Surrogate-model predictions

Calculations on B on Al's site next to Si on Al's site in theta-Al2O3 (C2/m) with estimated HSE06 yield a neutral binding energy of 0.35 eV. Calculations on the nearest-neighbour configuration of one P atom in place of a host N atom and the Ni interstitial in wurtzite GaN with ML-predicted HSE06 (remark: shallow levels aren't counted) yield a position of the +2/+1 level above the VBM of 0.92 eV. Calculations on a N_O substitution next to a Mn atom at an interstitial site in monoclinic ZrO2 with surrogate HSE06 (remark: shallow levels aren't counted) yield a -1/-2 ionization level above the VBM of 4.8 eV. Calculations on a Zr atom occupying a Si site paired with a N atom at an interstitial site in α-quartz SiO2 with ML-estimated HSE06 yield a binding energy with the Fermi level at the conduction band's bottom of 0.32 eV. With surrogate HSE06, we obtain for an extra, interstitial copper atom beside aluminum replacing a hafnium atom in monoclinic HfO2 (P21/c) a binding energy of the +1 complex of 1.53 eV. Calculations on a magnesium atom occupying a hafnium site beside a calcium atom occupying a zirconium site in HfZrO4 (Pc) (an ordered alloy) with surrogate HSE06 yield an energy lowering upon pairing, Ca_Zr(0) + Mg_Hf(-2) → Ca_Zr–Mg_Hf(-2) of 0.82 eV. Calculations on Ru on the C site beside a Mg_Si substitution in 4H-SiC with ML-predicted HSE06 yield a stabilization energy of the pair in Mg_Si(-1) + Ru_C(+3) → Mg_Si–Ru_C(+2) of 3.53 eV. Calculations on silver substituting for indium next to an extra, interstitial fluorine atom in bixbyite In2O3 (Ia-3) with surrogate HSE06 (remark: shallow levels aren't counted) yield an energy of the +1/0 transition below the conduction band bottom of 2.2 eV.